amorphous SiO2/HfO2 with an oxide layer of 50% Be and 50% Mg by ML-r²SCAN (remark: a learned potential made the glass; this method failed a lab check; the HfO2 is largely crystalline) => threshold shift -0.148 V
amorphous SiO2/HfO2 with an oxide layer of 50% Hg and 50% Na by ML-r²SCAN (remark: a learned potential made the glass; this method failed a lab check; the HfO2 is largely crystalline) => threshold shift -1.296 V
a-SiO$_2$/a-HfO$_2$ interface with Ga–Gd oxide interlayer (cation ratio 75:25) by ML-r²SCAN (remark: a learned potential made the glass; this method failed a lab check; the HfO2 is largely crystalline) => threshold shift -0.056 V
a-SiO$_2$/a-HfO$_2$ interface with V–Sr oxide interlayer (cation ratio 50:50) by ML-r²SCAN (remark: a learned potential made the glass; this method failed a lab check; the HfO2 is largely crystalline) => threshold shift -0.637 V
a-SiO$_2$/a-HfO$_2$ interface with Yb–Ba oxide interlayer (cation ratio 75:25) by ML-r²SCAN (remark: a learned potential made the glass; this method failed a lab check; the HfO2 is largely crystalline) => threshold shift -0.629 V
a-SiO$_2$/a-HfO$_2$ interface with Ga–Nd oxide interlayer (cation ratio 50:50) by ML-r²SCAN (remark: a learned potential made the glass; this method failed a lab check; the HfO2 is largely crystalline) => threshold shift -0.307 V
a-SiO$_2$/a-HfO$_2$ interface with Al–Ac oxide interlayer (cation ratio 75:25) by ML-r²SCAN (remark: a learned potential made the glass; this method failed a lab check; the HfO2 is largely crystalline) => threshold shift -0.141 V
a-SiO$_2$/a-HfO$_2$ interface with Ta–W oxide interlayer (cation ratio 50:50, total cation dose 3.6×10¹⁴ cm⁻²) by ML-r²SCAN (remark: a learned potential made the glass; this method failed a lab check; the HfO2 is largely crystalline) => threshold shift -0.231 V
amorphous SiO2/HfO2 with an oxide layer of 75% Eu and 25% P by ML-r²SCAN (remark: a learned potential made the glass; this method failed a lab check; the HfO2 is largely crystalline) => threshold shift -0.417 V
a-SiO$_2$/a-HfO$_2$ interface with Ac–Sn oxide interlayer (cation ratio 50:50) by ML-r²SCAN (remark: a learned potential made the glass; this method failed a lab check; the HfO2 is largely crystalline) => threshold shift -0.401 V
amorphous SiO2/HfO2 with an oxide layer of 50% In and 50% Ce, at 3.6×10¹⁴ cations/cm² by ML-r²SCAN (remark: a learned potential made the glass; this method failed a lab check; the HfO2 is largely crystalline) => threshold shift -0.342 V
a-SiO$_2$/a-HfO$_2$ interface with Be–B oxide interlayer (cation ratio 75:25) by ML-r²SCAN (remark: a learned potential made the glass; this method failed a lab check; the HfO2 is largely crystalline) => threshold shift 0.077 V
a-SiO$_2$/a-HfO$_2$ interface with In–Th oxide interlayer (cation ratio 50:50) by ML-r²SCAN (remark: a learned potential made the glass; this method failed a lab check; the HfO2 is largely crystalline) => threshold shift -0.214 V
a-SiO$_2$/a-HfO$_2$ interface with Ac–Sr oxide interlayer (cation ratio 50:50) by ML-r²SCAN (remark: a learned potential made the glass; this method failed a lab check; the HfO2 is largely crystalline) => threshold shift -0.920 V
amorphous SiO2/HfO2 with an oxide layer of 50% Po and 50% Y by ML-r²SCAN (remark: a learned potential made the glass; this method failed a lab check; the HfO2 is largely crystalline) => threshold shift -0.736 V
a-SiO$_2$/a-HfO$_2$ interface with Pm–Sm oxide interlayer (cation ratio 50:50, total cation dose 10.9×10¹⁴ cm⁻²) by ML-r²SCAN (remark: a learned potential made the glass; this method failed a lab check; the HfO2 is largely crystalline) => threshold shift -0.530 V
a-SiO$_2$/a-HfO$_2$ interface with PaO_x interlayer (Pa dose 3.6×10¹⁴ cm⁻²) by ML-r²SCAN (remark: a learned potential made the glass; this method failed a lab check; the HfO2 is largely crystalline) => threshold shift -0.213 V
a-SiO$_2$/a-HfO$_2$ interface with Lu–U oxide interlayer (cation ratio 50:50) by ML-r²SCAN (remark: a learned potential made the glass; this method failed a lab check; the HfO2 is largely crystalline) => threshold shift -0.103 V
amorphous SiO2/HfO2 with an oxide layer of 75% Sr and 25% Nd by ML-r²SCAN (remark: a learned potential made the glass; this method failed a lab check; the HfO2 is largely crystalline) => threshold shift -1.045 V
a-SiO$_2$/a-HfO$_2$ interface with Na–Al oxide interlayer (cation ratio 75:25) by ML-r²SCAN (remark: a learned potential made the glass; this method failed a lab check; the HfO2 is largely crystalline) => threshold shift -1.206 V
a-SiO$_2$/a-HfO$_2$ interface with Ag–Nb oxide interlayer (cation ratio 75:25) by ML-r²SCAN (remark: a learned potential made the glass; this method failed a lab check; the HfO2 is largely crystalline) => threshold shift -0.860 V
a-SiO$_2$/a-HfO$_2$ interface with NdO_x interlayer (Nd dose 3.6×10¹⁴ cm⁻²) by ML-r²SCAN (remark: a learned potential made the glass; this method failed a lab check; the HfO2 is largely crystalline) => threshold shift -0.574 V
amorphous SiO2/HfO2 with an oxide layer of 50% Ce and 50% Tc by ML-r²SCAN (remark: a learned potential made the glass; this method failed a lab check; the HfO2 is largely crystalline) => threshold shift -0.403 V
amorphous SiO2/HfO2 with an oxide layer of 75% Ti and 25% Zr by ML-r²SCAN (remark: a learned potential made the glass; this method failed a lab check; the HfO2 is largely crystalline) => threshold shift -0.066 V